Compound & Space group & Case & Theory & Remark & Result \\
\hline
Ru₂P in contact with AlGaN₂ (0001) & - & - & ML-r2SCAN with HSE06 band edges & this method failed a lab check & Schottky barrier height for electrons 1.7 eV \\
rhombohedral Pd₃Te₄ & R3̄m, No. 166 & Pd_Te + Te_Pd antisite pair, charge: 0 & ML-r2SCAN+rVV10 & - & formation energy of a pair of neighbouring anti-site defects 2.0 eV \\
amorphous ZrO₂ with a largely disordered Be₃Pb metal gate, with 4.5 O/nm² at the interface & - & - & ML-r²SCAN & a learned potential made the glass & W_sep (unrelaxed) 3.6 J/m2 \\
monoclinic BiPS₃(1 0 0) surface & C2, No. 5 & - & ML-r2SCAN+rVV10 & - & VBM depth below vacuum 6.0 eV \\
orthorhombic Ti₄LaN₆(1 1 0) surface & Cmcm, No. 63 & - & an ML model of the study of adsorption in HSE06+D4 (starting from r2SCAN's structures) & - & adsorption energy ΔE_N calculated with HSE06+D4 0.1 eV \\
Pnma NiGe(101) on P-4m2 Ga2AsP(001) [zincblende (100)], fit 2 & - & - & ML-r2SCAN+rVV10 with HSE06 band edges & this method failed a lab check & Schottky barrier height for electrons 1.1 eV \\
a-SiO₂-Al₂O₃-TiO₂ (14.8 mol% TiO₂ and 13.6 mol% Al₂O₃, balance SiO₂) & - & - & ML-r²SCAN & a learned potential made the glass & formation energy -3.0 eV per atom \\
EuY2F8 & Cm & - & ML-r²SCAN & - & estimated bandgap 1.4 eV \\
monoclinic Au₇Pd₄La₃(0 0 1) surface & C2/m, No. 12 & - & ML-r2SCAN+rVV10 & - & WF 4.3 eV \\
orthorhombic ScNiON(1 0 1) surface & Cmce, No. 64 & - & ML-r²SCAN & - & VBM depth below vacuum 4.1 eV \\
amorphous Si₀.₈Ba₀.₂O₁.₈ on top of 4H-SiC & - & - & ML-r2SCAN with hybrid band edges & a learned potential made the glass; this method failed a lab check & conduction-band offset ΔEc (barrier for electrons) 2.3 eV \\
amorphous Ni46Al36Ge18 oxide & - & - & ML-r²SCAN & a learned potential made the glass & dielectric constant κ (static) 10 \\
YAs3Se6 & P21/m & - & ML-r2SCAN+rVV10 & - & ΔHf -0.6 eV per atom \\
PtGe in contact with SiGe (001) & - & - & ML-r2SCAN with HSE06 band edges & this method failed a lab check & Schottky barrier height for electrons 0.9 eV \\
Zn10InGa3Ag15 & I4/mmm & - & ML-r²SCAN & - & unscreened plasma frequency 7.2 eV \\
orthorhombic Au₅Mn(2 2 1) surface & Cmmm, No. 65 & - & ML-RPBE & - & RPBE adsorption energy of CH₃ 1.1 eV \\
amorphous Al₂O₃-doped ZrO₂ (4.2 mol% Al₂O₃) & - & - & ML-r²SCAN & a learned potential made the glass & dielectric constant κ (static) 23 \\
trigonal In₄Cd₂Te₇Se & P31c, No. 159 & - & an ML model of an optimally tuned hybrid with spin-orbit coupling & - & estimated bandgap 1.1 eV \\
amorphous Y55Mo31Ge14 oxynitride with 24% N & - & - & ML-r2SCAN+rVV10 & a learned potential made the glass & modulus of elasticity in tension 102 GPa \\
monoclinic Cu₂O(SeO₃) (copper oxoselenite) & P2₁/c, No. 14 & - & ML-r²SCAN & - & electron effective mass 6 m₀ \\
Ga3InAs4 & P-43m & interstitial Ga, in the growth that favours it most & ML-r2SCAN with HSE06 band edges & further charges may be stable & energy of defect formation with the Fermi level at the gap centre 2.4 eV \\
AgScTe2 & P-3m1 & - & ML-r²SCAN & - & optical permittivity ε_opt 14 \\
orthorhombic GaGdGe & Pmma, No. 51 & - & ML-r²SCAN & - & unscreened plasma frequency 3.4 eV \\
rhombohedral Sr₈Te₄Pd₂Rh₃ & R3̄, No. 148 & - & ML-r2SCAN+rVV10 & - & bulk modulus B 45 GPa \\